Machine-learning estimates, not calculations

film of NiGe(101) [Pnma] on RbSmO2(10-14) [R-3m]
functional: estimated r²SCAN+rVV10
remark: this method failed a lab check: work of separation
work of separation: 1.29 J/m²

film of MnSb(10-10) [P63/mmc] on NbRh3(100) [Pm-3m]
functional: estimated r²SCAN+rVV10
work of separation: 3.06 J/m²

film of CaTi2O4(001) [Cmcm] on TaP(001) [I41md]
functional: estimated r²SCAN+rVV10
work of separation: 2.75 J/m²

film of ThRh3(110) [Pm-3m] on Ba3As14(010) [P21/c]
functional: estimated r²SCAN+rVV10
remark: this method failed a lab check: work of separation
work of separation: 3.02 J/m²

R-3m KLaS2(0001) on Fm-3m Cs2PbCl6(110)
functional: estimated r²SCAN+rVV10
work of separation: 0.37 J/m²

film of PbTi3O7(001) [P21/m] on ZnS(0001)A [P63mc]
functional: estimated r²SCAN+rVV10
work of separation: 1.01 J/m²

film of Ni3C(01-12) [R-3c] on PbTe(110) [Fm-3m]
functional: estimated r²SCAN+rVV10
remark: this method failed a lab check: work of separation
work of separation: 1.96 J/m²

film of Ge(100) [Fd-3m] on SiSe2(010) [Ibam]
functional: estimated r²SCAN+rVV10
work of separation: 0.3 J/m²

film of Ni(110) [Fm-3m] on Ni3Si(100) [Pm-3m]
functional: estimated r²SCAN+rVV10
work of separation: 4.72 J/m²

film of Rh2P(111) [Fm-3m] on Co(110) [Fm-3m]
functional: estimated r²SCAN+rVV10
work of separation: 3.82 J/m²

film of Ta3Al2C(100) [P4132] on TaAs2(20-1) [C2/m]
functional: estimated r²SCAN+rVV10
work of separation: 2.88 J/m²

P63/mcm Ti5Si3(10-10) on R32 Ni3S2(21-31)
functional: estimated r²SCAN+rVV10
work of separation: 3.34 J/m²

film of TaIr3(100) [Pm-3m] on Ba3As2O8(01-12) [R-3m]
functional: estimated r²SCAN+rVV10
remark: this method failed a lab check: work of separation
work of separation: 1.2 J/m²

P63/mmc Hf2S(0001) on Cmcm CrB(111)
functional: estimated r²SCAN+rVV10
work of separation: 4.61 J/m²

film of YOF(0001) [R-3m] on MgPSe3(0001) [R-3]
functional: estimated r²SCAN+rVV10
work of separation: 0.35 J/m²

film of V3Sb(110) [Pm-3n] on NbC(100) [Fm-3m]
functional: estimated r²SCAN+rVV10
work of separation: 4.12 J/m²